Estimated by a model fitted to DFT

Formula; Theory; Remark; Work of separation [J m-2]
tetragonal BaSe3(001) grown on anti-K2NiF4-type Ca4Bi2O(001); ML-r2SCAN+rVV10; -; 0.63
hexagonal Ta2AlC(0001) grown on tetragonal GeO2(101); ML-r2SCAN+rVV10; this method failed a lab check: work of separation; 5.14